ML-DFT-r2SCAN gives La4VBW2O16 (I41/acd, no. 142) a hole mass of 5 m_e.

ML-r2SCAN+rVV10 predicts that SnTeS4 (C2/m, no. 12) has a hole mass of 0.6 m_e.

ML-r2SCAN+rVV10 gives SrCaMgP2 (P3m1, no. 156) a hole mass of 0.7 m_e.

ML-DFT-r2SCAN predicts that Ba2In2O5 (Pmm2, no. 25) has a hole mass of 0.8 m_e.

ML-DFT-r2SCAN gives Ag2TiO3 (Cmc21, no. 36) a hole mass of 3.0 m_e.

ML-DFT-r2SCAN predicts that Ag3SbSe3 (R3c) has a hole mass of 0.4 m_e.

ML-r2SCAN+rVV10 gives ZnH29C30Br5O6 (C2/c, no. 15) a hole mass of 9 m_e.

ML-r2SCAN+U gives LiMo3O(PO4)3 (P21/m, no. 11) a hole mass of 4 m_e.

ML-r2SCAN+U gives Cs2TiO4 (Pnma, no. 62) a hole mass of 11 m_e.

ML-DFT-r2SCAN predicts that KNaNdTaO5 (P4/nmm, no. 129) has a hole mass of 2.0 m_e.

ML-DFT-r2SCAN predicts that Ca4ZnO5 (R-3m, no. 166) has a hole mass of 2.9 m_e.

ML-r2SCAN+rVV10 predicts that Hf2ZrSi3Ni6Te12 (P-42m, no. 111) has a hole mass of 0.9 m_e.

ML-r2SCAN+U predicts that NiSc2HfO6 (R3, no. 146) has a hole mass of 11 m_e.

ML-DFT-r2SCAN gives GeSbSe (Pnna, no. 52) a hole mass of 1.2 m_e.

ML-r2SCAN+U predicts that SrFe2(P2S7)2 (P-1, no. 2) has a hole mass of 4 m_e.

ML-r2SCAN+rVV10 gives C9H8BrNO2Cl (P-1, no. 2) a hole mass of 7 m_e.